Machine-learning estimates, not calculations

orthorhombic Ta3N5(001) covered by rhombohedral NaErS2(0001) by surrogate r²SCAN+rVV10 => separation work 1.06 J m-2
trigonal Ag2F(10-10) covered by orthorhombic BaAg2(011) by surrogate r²SCAN+rVV10 => separation work 2.12 J m-2